ML-r2SCAN meta-GGA predicts that monoclinic La<sub>3</sub>Sc<sub>6</sub>Zn<sub>4</sub>Cu<sub>2</sub> (C2/m) has a bulk modulus of 59 GPa.

ML-r2SCAN meta-GGA gives rhombohedral BeTiRuNi<sub>3</sub>GaAl (R3m) a bulk modulus of 193 GPa.

ML-r2SCAN+rVV10 gives tetragonal Zr<sub>8</sub>TiNbCd<sub>2</sub>Sb<sub>4</sub> (I-42m) a bulk modulus of 117 GPa.

ML-r2SCAN meta-GGA gives orthorhombic Mn<sub>6</sub>Fe<sub>2</sub>Pd<sub>7</sub>N (Cmmm) a bulk modulus of 145 GPa.

ML-r2SCAN meta-GGA gives orthorhombic Y<sub>12</sub>Rh<sub>35</sub>PtB<sub>24</sub> (Cmmm) a bulk modulus of 220 GPa.

ML-r2SCAN meta-GGA gives WNi2RhPt2 (Pmc21) a bulk modulus of 270 GPa.

ML-r2SCAN meta-GGA predicts that rhombohedral HfTi<sub>4</sub>S<sub>8</sub> (R-3m) has a bulk modulus of 74 GPa.

ML-r2SCAN+rVV10 predicts that Al3Bi3B9SbTe8 (P3m1) has a bulk modulus of 44.4 GPa.

ML-r2SCAN+U gives monoclinic Be<sub>2</sub>MnCl<sub>6</sub> (C2/c) a bulk modulus of 15.5 GPa.

ML-r2SCAN meta-GGA predicts that YCsP2O7 (P2_1/c, no. 14) has a bulk modulus of 36.7 GPa.

ML-r2SCAN meta-GGA gives Co6Sn2Ge3W (Cmmm) a bulk modulus of 170 GPa.

ML-r2SCAN meta-GGA gives Y2Bi12SnRuS24 (R-3) a bulk modulus of 41.4 GPa.

ML-r2SCAN+rVV10 gives rhombohedral La<sub>4</sub>YON<sub>4</sub> (R-3m) a bulk modulus of 138 GPa.

ML-r2SCAN meta-GGA predicts that monoclinic Sc<sub>3</sub>Nb<sub>2</sub>C<sub>4</sub> (C2/m) has a bulk modulus of 168 GPa.

ML-r2SCAN meta-GGA gives tetragonal In<sub>9</sub>AlSi<sub>2</sub> (P4/mmm) a bulk modulus of 48.3 GPa.

ML-r2SCAN+rVV10 predicts that tetragonal BeIn<sub>2</sub>SnSb<sub>4</sub> (I-42m) has a bulk modulus of 49.5 GPa.